Estimates for ideal, clean interfaces

[ML-estimated r2SCAN+rVV10] TaRu(101) (P4/mmm)/Pd₂Si(112̄1) (P6̄2m) interface: work of separation = 3.71 J m⁻²
[ML-estimated r2SCAN+rVV10] B₆O(101̄1) (R3̄m)/NaMgAs(001) (P4/nmm) interface: work of separation = 0.85 J m⁻²
[ML-estimated r2SCAN+rVV10] LuPd(110) (Pm3̄m)/Al₂O₃(100) (C2/m) interface (remark: this method failed a lab check: work of separation): work of separation = 0.91 J m⁻²
[ML-estimated r2SCAN+rVV10] Fm-3m YSe(100) on Immm V3B4(110): work of separation = 2.24 J m⁻²
[ML-estimated r2SCAN+rVV10] Tl(0001) bonded to BaO-terminated BaSnO₃(001) (cubic perovskite structure) (remark: this method failed a lab check: a work of adhesion's change between two substrates): work of separation = 0.59 J m⁻²
[ML-estimated r2SCAN+rVV10] Cu₂CdSnTe₄(001) (I4̄2m)/BaO(100) (Fm3̄m) interface: work of separation = 0.4 J m⁻²
[ML-estimated r2SCAN+rVV10] YB₁₂(100) (Fm3̄m)/V(110) (Im3̄m) interface: work of separation = 5.05 J m⁻²
[ML-estimated r2SCAN+rVV10] Nb₃Ge(100) (Pm3̄n)/TbHg(100) (Pm3̄m) interface: work of separation = 3.26 J m⁻²
[ML-estimated r2SCAN+rVV10] ScSi(010) (Cmcm)/MnGa(001) (P4/mmm) interface: work of separation = 2.61 J m⁻²
[ML-estimated r2SCAN+rVV10] TmMg(100) (Pm3̄m)/ScB₂(112̄0) (P6/mmm) interface: work of separation = 3.22 J m⁻²
[ML-estimated r2SCAN+rVV10] P63/mmc Mo2GaC(0001) on Pm-3m NdHg(110): work of separation = 3.19 J m⁻²
[ML-estimated r2SCAN+rVV10] SrHg(100) (Pm3̄m)/Au(111) (Fm3̄m) interface: work of separation = 2.29 J m⁻²